1. Hf3N2O3 in No. 63, interstitial H atom: ML-DD-RSH-CAM (remark: further charges may be stable) (+1/0) defect level above the top of the valence band 3.8 eV